Surrogate-model predictions

Task: estimate the ML-predicted HSE06 result for the Co_i-O_i complex in zinc-blende CdTe.
Answer: binding energy for Co_i(+2) + O_i(0) → Co_i–O_i(+2) 0.22 eV

Task: estimate the ML-estimated HSE06 result for Te on Sb's site next to interstitial Ni in zinc-blende GaSb.
Answer: reaction energy gain for Te_Sb(+1) + Ni_i(0) → Te_Sb–Ni_i(+1) 0.02 eV